Estimated by a model fitted to DFT

Q: What does estimated r2SCAN+rVV10 give for Fd-3m YIr2(110) on Pm-3m VIr3(110)?
A: The work of separation is 5.62 J m-2.

Q: What does estimated r2SCAN+rVV10 give for P-3m1 SrMg2N2(0001) on Cmce KO(111)?
A: The work of separation is 0.29 J m-2.

Task: estimate the estimated r2SCAN+rVV10 result for PdP₂O₆(010) covered by dimolybdenum nitride (001) (remark: this method failed a lab check: work of separation).
Answer: work of separation 1.57 J m-2

Task: estimate the estimated r2SCAN+rVV10 result for F-43m AlAs(110) on Fm-3m NaI(110).
Answer: work of separation 0.26 J m-2

Task: estimate the estimated r2SCAN+rVV10 result for calcium bromide (010) covered by Ti₅Si₄(001) (remark: this method failed a lab check: work of separation).
Answer: work of separation 0.92 J m-2

Q: What does estimated r2SCAN+rVV10 give for Pm-3m SrMg(110) on P-3m1 Zr5Te6(10-11)?
A: The work of separation is 1.09 J m-2.

Q: What does estimated r2SCAN+rVV10 give for cubic cadmium sulfide (110) covered by potassium telluride (110)?
A: The work of separation is 0.61 J m-2.

Task: estimate the estimated r2SCAN+rVV10 result for Rb₂P₃(111) covered by monoclinic gallium oxide (100).
Answer: work of separation 0.67 J m-2

Q: What does estimated r2SCAN+rVV10 give for P21/m ZrTe3(001) on R-3m Ba3V2O8(0001) (remark: this method failed a lab check: work of separation)?
A: The work of separation is 0.28 J m-2.

Task: estimate the estimated r2SCAN+rVV10 result for bismuth oxyselenide (112) covered by niobium(100) (remark: this method failed a lab check: work of separation).
Answer: work of separation 3.33 J m-2

Task: estimate the estimated r2SCAN+rVV10 result for TaRu(111) covered by indium(001).
Answer: work of separation 3.28 J m-2

Q: What does estimated r2SCAN+rVV10 give for scandium(0001) bonded to aluminum nitride (101̄0) (remark: this method failed its lab check)?
A: The work of separation is 2.8 J m-2.